Surrogate-model predictions

α-quartz SiO2 [P3221], P on O's site next to interstitial F
functional: ML-predicted HSE06
pairing energy (energy cost of separating the pair) for (P$_{O}$-F$_{i}$)$^{0}$ from P$_{O}^{+1}$ + F$_{i}^{-1}$: 3.12 eV

SiC [F-43m], N migration by the vacancy mechanism, 3C, on Si's site, paired with a vacancy of Si, charge -1
functional: ML-r²SCAN
migration barrier: 4.92 eV

alpha-Al$_{2}$O$_{3}$ [R$\bar{3}$c], F–O complex (F$_{O}$–O$_{i}$)
functional: ML-estimated HSE06
remark: shallow levels aren't counted
E(-3/-1) - E$_{VBM}$: 8.06 eV

Ge [Fd$\bar{3}$m], interstitial P (P$_{i}$) diffusion, diamond-cubic, +3 charge state
functional: ML-predicted r²SCAN
migration barrier: 1.29 eV

monoclinic HfO2 [P21/c], interstitial Li next to interstitial Ni
functional: ML-predicted HSE06
pairing energy (energy cost of separating the pair) for neutral defects: 0.63 eV

monoclinic Ga$_{2}$O$_{3}$, S–Sr complex (S$_{O}$–Sr$_{Ga}$)
functional: ML-predicted HSE06
pairing energy (energy cost of separating the pair) for E$_{F}$ at midgap: 0.02 eV

cubic Sc$_{2}$O$_{3}$, Al–Zn complex (Al$_{Sc}$–Zn$_{Sc}$)
functional: ML-estimated HSE06
pairing energy (energy cost of separating the pair) for (Al$_{Sc}$-Zn$_{Sc}$)$^{0}$ from Al$_{Sc}^{0}$ + Zn$_{Sc}^{0}$: 0.33 eV

zinc-blende InP, Ba–Si complex (Ba$_{In}$–Si$_{P}$)
functional: ML-predicted HSE06
remark: shallow levels aren't counted
E(-1/0) - E$_{VBM}$: 0.69 eV

monoclinic ZrO$_{2}$ [P2$_{1}$/c], Cu–Fe complex (Cu$_{Zr}$–Fe$_{Zr}$)
functional: ML-estimated HSE06
pairing energy (energy cost of separating the pair) for (Cu$_{Zr}$-Fe$_{Zr}$)$^{-3}$ from Cu$_{Zr}^{-2}$ + Fe$_{Zr}^{-1}$: 0.06 eV

cubic Y2O3 [Ia-3], Na on Y's site next to Nb on Y's site
functional: ML-estimated HSE06
pairing energy (energy cost of separating the pair) for neutral defects: 6.96 eV

zinc-blende GaAs [F$\bar{4}$3m], As–Sc complex (As$_{Ga}$–Sc$_{Ga}$)
functional: ML-predicted HSE06
pairing energy (energy cost of separating the pair) for (As$_{Ga}$-Sc$_{Ga}$)$^{+1}$ from As$_{Ga}^{+1}$ + Sc$_{Ga}^{0}$: 0.05 eV

wurtzite AlN, Si–Sn complex (Si$_{Al}$–Sn$_{Al}$)
functional: ML-HSE06
pairing energy (energy cost of separating the pair) for E$_{F}$ at the VBM: -0.5 eV

ordered Hf$_{0.5}$Zr$_{0.5}$O$_{2}$ [Pc], interstitial Ta (Ta$_{i}$) diffusion, ordered ferroelectric, +2 charge state
functional: ML-estimated r²SCAN
migration barrier: 2.41 eV

2H-WSe$_{2}$ [P6$_{3}$/mmc], O–Ni complex (O$_{Se}$–Ni$_{i}$)
functional: surrogate HSE06
remark: shallow levels aren't counted
E$_{CBM}$ - E(0/+1): 0.71 eV

GaP [F-43m], Nb migration by the interstitial mechanism, zinc-blende, charge +4
functional: surrogate HSE06
migration barrier: 2.11 eV

C [Fd-3m], interstitial Be next to interstitial Na
functional: ML-HSE06
remark: shallow levels aren't counted
E(+1/+2) - E$_{VBM}$: 1.98 eV

Si-I, Bi–Li complex (Bi$_{Si}$–Li$_{i}$)
functional: surrogate HSE06
remark: shallow levels aren't counted
E(+1/+2) - E$_{VBM}$: 0.78 eV

InGaZnO$_{4}$ [P2/m], Sb–Y complex (Sb$_{In}$–Y$_{Zn}$), modeled as an ordered alloy
functional: ML-HSE06
pairing energy (energy cost of separating the pair) for neutral defects: -0.48 eV

MgO [Fm-3m], Ti on Mg's site next to interstitial N
functional: ML-HSE06
remark: shallow levels aren't counted
E(0/+1) - E$_{VBM}$: 3.58 eV

wurtzite ZnO, As–F complex (As$_{Zn}$–F$_{O}$)
functional: ML-estimated HSE06
pairing energy (energy cost of separating the pair) for (As$_{Zn}$-F$_{O}$)$^{+2}$ from As$_{Zn}^{+1}$ + F$_{O}^{+1}$: -0.26 eV

CaF$_{2}$ [Fm$\bar{3}$m], O–K complex (O$_{F}$–K$_{i}$)
functional: ML-predicted HSE06
pairing energy (energy cost of separating the pair) for neutral defects: 6.07 eV

zircon-type HfSiO$_{4}$, Al–Na complex (Al$_{Si}$–Na$_{Hf}$)
functional: ML-HSE06
remark: shallow levels aren't counted
E(+1/+2) - E$_{VBM}$: 0.05 eV

rhombohedral LaAlO$_{3}$, Mo–Sn complex (Mo$_{Al}$–Sn$_{La}$)
functional: surrogate HSE06
pairing energy (energy cost of separating the pair) for (Mo$_{Al}$-Sn$_{La}$)$^{+3}$ from Mo$_{Al}^{+2}$ + Sn$_{La}^{+1}$: 0.01 eV

wurtzite GaN [P6$_{3}$mc], Mn–O complex (Mn$_{i}$–O$_{i}$)
functional: surrogate HSE06
pairing energy (energy cost of separating the pair) for (Mn$_{i}$-O$_{i}$)$^{+3}$ from Mn$_{i}^{+3}$ + O$_{i}^{0}$: 0.89 eV